Nb$_3$Al$_3$GaAu$_2$ (Cmcm) was studied in ML-DFT-r2SCAN, where its interband ε2 (2 eV) equals 21.9. Within ML-DFT-r2SCAN, TiSnNiCu (Pmmm) is found to have an interband ε2 (2 eV) of 17.4. MnFeZn$_4$ (P4/mmm) was studied in ML-DFT-r2SCAN, where its interband ε2 (2 eV) equals 17.3. TiVB$_4$ (Immm) was studied in ML-DFT-r2SCAN, where its interband ε2 (2 eV) equals 18.1. Sr$_3$Bi$_4$Pd$_{12}$Au (Imma) was studied in ML-DFT-r2SCAN, where its interband ε2 (2 eV) equals 17.2. Within ML-DFT-r2SCAN, HfPtZn2 (Cmcm) is found to have an interband ε2 (2 eV) of 19.0. Within ML-DFT-r2SCAN, Zr$_3$Cr$_{13}$ (Amm2) is found to have an interband ε2 (2 eV) of 23.1. Within ML-DFT-r2SCAN, Ag$_3$Au$_2$Sn$_2$ (C2/m) is found to have an interband ε2 (2 eV) of 18.2.